Machine-learning estimates, not calculations

ML-predicted r2SCAN+rVV10 run on Nb5Se4(110) with a Hf(0001) overlayer finished: work of separation = 2.6 J/m²
ML-predicted r2SCAN+rVV10 run on MgCl2(0001) with a SnO2(100) overlayer finished: work of separation = 0.2 J/m²
ML-predicted r2SCAN+rVV10 run on Li3Sb(100) with a Nb(100) overlayer (remark: this method failed a lab check: work of separation) finished: work of separation = 1.4 J/m²
ML-predicted r2SCAN+rVV10 run on monoclinic Ga2O3(100) with a VB2(10-12) overlayer (remark: this method failed a lab check: work of separation) finished: work of separation = 1.9 J/m²